Estimates only: a machine-learned model predicted what each named method would give, and no value below is a calculation or measurement. Some random noise has been added.

Property: binding energy (cost of moving the two defects far apart, all species neutral); system: the defect formed when a single Ge vacancy captures Ag at an interstitial site in germanium; surrogate HSE06 value: 2.9 eV.
Within surrogate HSE06, the pair binding energy (energy of the isolated neutral defects minus that of the neutral pair) for Au substituting for Si and a single Y atom replacing Si on neighbouring sites in SiGe (F-43m) comes to 1.0 eV.
Within the surrogate HSE06 approximation, the binding energy (energy released when two neutral defects form a neutral pair) for P on the Si sublattice directly beside interstitial Ni in SiGe (F-43m) takes the value 0.52 eV.
If surrogate HSE06 is used for the NAl3V cluster in germanium, the resulting vacancy-dopant cluster binding energy (amount by which the neutral cluster lies below all its isolated neutral parts) is about 3.5 eV.
For germanium containing Sb at a site normally held by Ge and the Mn_Ge substitutional defect as nearest neighbours, surrogate HSE06 gives the binding energy (neutral pair relative to its separate neutral parts, positive if bound) as 1.79 eV.
Based on surrogate HSE06, the binding energy (neutral pair relative to its separate neutral parts, positive if bound) for a complex of In occupying one Ge site and the Sc interstitial at nearest-neighbour separation in SiGe is estimated at 2.0 eV.
Q: What is the surrogate HSE06 pairing energy (isolated neutral defects minus neutral pair, positive if bound) for the nearest-neighbour configuration of the Re-on-Si substitution and Mn at an interstitial site in SiGe, ordered as zinc blende (the real alloy is random)? A: 2.1 eV.
Going by surrogate HSE06, the association energy (energy released on pairing, with all species neutral) for a vacancy on the Ge sublattice next to Ag occupying one Ge site in Ge should be about 1.88 eV.
Note on the vacancy-centred Sb3SeV cluster in germanium (remark: all defects neutral): cumulative binding energy with surrogate HSE06 is about 6.87 eV.
The entry for the nearest-neighbour configuration of substitutional Ba and interstitial Ni in germanium records the surrogate HSE06 binding energy (separated minus paired, all defects neutral) as about 1.8 eV.
The surrogate HSE06 prediction for the trap binding energy (last interstitial only, all species neutral, positive if trapped) of the Bi2V complex in Ge (Fd-3m) with an extra C atom between lattice sites attached is about 2.5 eV.
The surrogate HSE06 value of the interstitial trapping energy for an extra Co atom between lattice sites held at the CV cluster in Si (Fd-3m) (remark: all defects neutral) is 4.0 eV.
